Estimated by a model fitted to DFT

compound & theory & remark & result \\
\hline
hexagonal Mg(0001) with an orthorhombic Cu$_{3}$Sn(100) overlayer & ML-predicted r2SCAN+rVV10 & - & work of interfacial separation 1.65 J/m2 \\
P4/mmm BaNb4O6(001) on F-43m VFeSb(100) & ML-predicted r2SCAN+rVV10 & this method failed a lab check: work of separation & work of interfacial separation 1.84 J/m2 \\
CsCl-type NdZn(100) with an orthorhombic Y$_{3}$Ge$_{4}$(001) overlayer & ML-predicted r2SCAN+rVV10 & - & work of interfacial separation 2.03 J/m2 \\
orthorhombic BaPbO$_{3}$(121) with a cubic VN(100) overlayer & ML-predicted r2SCAN+rVV10 & this method failed a lab check: work of separation & work of interfacial separation 3.07 J/m2 \\
Fm-3m KBr(100) on R-3m MgAl2Se4(0001) & ML-predicted r2SCAN+rVV10 & - & work of interfacial separation 0.19 J/m2 \\
CoAl(110)/V-terminated cubic perovskite-type SrVO$_{3}$(001) & ML-predicted r2SCAN+rVV10 & this method has passed no lab check, and failed one on pairs that react & work of separation (WoS) 1.64 J/m2 \\
Na(110)/shcherbinaite-type V$_{2}$O$_{5}$(001) & ML-predicted r2SCAN+rVV10 & this method failed a lab check: a work of adhesion's change between two substrates & work of separation (WoS) 2.12 J/m2 \\
I41/a SrMoO4(001) on R-3m RbLaO2(10-14) & ML-predicted r2SCAN+rVV10 & - & work of interfacial separation 0.68 J/m2 \\
cubic FeNi$_{3}$(100) with a rutile RuO$_{2}$(110) overlayer & ML-predicted r2SCAN+rVV10 & - & work of interfacial separation 3.08 J/m2 \\
monoclinic BiSe$_{2}$(10-1) with a L21 Co$_{2}$FeAl(111) overlayer & ML-predicted r2SCAN+rVV10 & this method failed a lab check: work of separation & work of interfacial separation 2.94 J/m2 \\
Pnma Cd2GeAs4(100) on R-3m UO2F2(0001) & ML-predicted r2SCAN+rVV10 & - & work of interfacial separation 0.37 J/m2 \\
tetragonal CuAlS$_{2}$(110) with a ferroelectric orthorhombic ZrO$_{2}$(110) overlayer & ML-predicted r2SCAN+rVV10 & - & work of interfacial separation 1.62 J/m2 \\
trigonal Ti$_{2}$O(0001) with a hexagonal ZrNi$_{3}$(10-10) overlayer & ML-predicted r2SCAN+rVV10 & - & work of interfacial separation 5.24 J/m2 \\
orthorhombic InI(010) with a fcc Ag(111) overlayer & ML-predicted r2SCAN+rVV10 & this method failed a lab check: work of separation & work of interfacial separation 0.73 J/m2 \\
rhombohedral Cs$_{2}$O(0001) with an orthorhombic SrN$_{6}$(001) overlayer & ML-predicted r2SCAN+rVV10 & - & work of interfacial separation 0.31 J/m2 \\
hcp Tl(0001) with a cubic LaPb$_{3}$(100) overlayer & ML-predicted r2SCAN+rVV10 & - & work of interfacial separation 1.11 J/m2 \\
CuZn(110)/Al-terminated 312 MAX-type Ti$_{3}$AlC$_{2}$(0001) & ML-predicted r2SCAN+rVV10 & this method has passed no lab check, and failed one on pairs that react & work of separation (WoS) 2.63 J/m2 \\
C15 ScNi$_{2}$(111) with a tetragonal WSi$_{2}$(001) overlayer & ML-predicted r2SCAN+rVV10 & - & work of interfacial separation 4.46 J/m2 \\
cubic BaO(100) with a monoclinic Ni$_{3}$Sn$_{4}$(100) overlayer & ML-predicted r2SCAN+rVV10 & this method failed a lab check: work of separation & work of interfacial separation 1.51 J/m2 \\
trigonal SrZn$_{2}$P$_{2}$(0001) with a hexagonal Ru(0001) overlayer & ML-predicted r2SCAN+rVV10 & this method failed a lab check: work of separation & work of interfacial separation 2.41 J/m2 \\
hexagonal Ta$_{5}$N$_{6}$(0001) with a CsCl-type TbZn(110) overlayer & ML-predicted r2SCAN+rVV10 & - & work of interfacial separation 2.92 J/m2 \\
Fm-3m TiN(100) on Pm-3m TmIn3(100) & ML-predicted r2SCAN+rVV10 & - & work of interfacial separation 1.38 J/m2 \\
cubic TiCoSb(110) with a tetragonal Ba$_{2}$ZrO$_{4}$(001) overlayer & ML-predicted r2SCAN+rVV10 & - & work of interfacial separation 0.84 J/m2 \\
orthorhombic BaI$_{2}$(100) with a tetragonal Hf$_{2}$Si(101) overlayer & ML-predicted r2SCAN+rVV10 & this method failed a lab check: work of separation & work of interfacial separation 0.8 J/m2 \\